CaLa2NiPt8 (R-3m), neutral point defect V(Pt), under platinum-rich conditions | ML-r2SCAN | formation energy 1.62 eV
CrNb/a-SiO2 | ML-r2SCAN (remark: a learned potential made the glass; this method failed a lab check) | effective work function 3.89 eV
KReO4 (F-43m) | ML-PBE0 (remark: without LO-TO splitting) | highest zone-center phonon 1030 cm-1
Sc3IrCu3Ge2 (P-62m) | ML-r2SCAN | resistivity at 300 K 45.3 μΩ cm
Cs2Cd2S3 (P21/m) | ML-r2SCAN | electronic permittivity by r2SCAN 4.31
Tl2Sb2Te (R-3m) | ML-r2SCAN+rVV10 | plasma frequency 3.50 eV
Cs4MnF6 (R-3c) | ML-r2SCAN | formation energy -2.91 eV/atom
SrCd2O3 (Immm) | ML-r2SCAN | predicted band gap 0.76 eV
interface of lead zirconate with lanthanum lutetium oxide on NdScO3(001) | an ML model of a dielectric-dependent hybrid+SOC (remark: this method failed a lab check) | electron barrier from the first layer into the second 3.03 eV
cubic platinum(100) on hexagonal tungsten diselenide (0001) | ML-r2SCAN+rVV10 with HSE06 band edges (remark: this method failed a lab check) | electron barrier 0.85 eV
holmium–indium arsenide (110) interface | ML-r2SCAN | interface energy -3.51 J/m²
Li2ZrMoO6 (Pc), neutral point defect V(O), under oxygen-rich conditions | ML-r2SCAN | formation energy 4.00 eV
CuCd2MnTe4 (I-42m), (101) surface | ML-r2SCAN | surface energy 0.35 J/m2
monolayer ZrNCl on Pd(111) | ML-r2SCAN+rVV10 with HSE06 band edges (remark: this method failed a lab check) | electron barrier 0.27 eV
La0.5Y0.5InO3/PbZr0.25Ti0.75O3 on BaSnO3(001) | an ML model of a dielectric-dependent hybrid+SOC (remark: this method failed a lab check) | hole barrier from the first layer into the second -0.82 eV
NaScP2S6 (Fdd2), neutral point defect V(P), under phosphorus-rich conditions | ML-r2SCAN | formation energy 3.03 eV
Lu2HfO4S (R-3m) | ML-r2SCAN (remark: without LO-TO splitting) | highest zone-center phonon 683 cm-1
magnesium(0001)/1L-antimonene contact | ML-r2SCAN+rVV10 | unrelaxed work of separation 0.48 J/m²
BaZn2Hf2O7 (I4/mmm) | ML-r2SCAN | shear modulus 79 GPa
SiO2/HfO2 (amorphous, oxide dipole layer with Be/Nb = 50/50, Be + Nb dose: 10.9×10¹⁴ atoms/cm²) | ML-r2SCAN (remark: a learned potential made the glass; this method failed a lab check; the HfO2 is largely crystalline) | threshold shift -0.029 V
NbV3Ni2Te4Se8 (P222) | ML-r2SCAN+rVV10 | plasma frequency 1.13 eV
Rb3MgScIn2O7 (C2/m) | ML-r2SCAN (remark: without LO-TO splitting) | highest zone-center phonon 571 cm-1
In0.4375Ga0.5625As/GaSb on InP(001) | ML-HSE06+SOC (remark: this method failed a lab check) | electron barrier from the first layer into the second 0.85 eV
Fe4Co2B2Te (P42/mcm) | ML-r2SCAN | plasma frequency 3.08 eV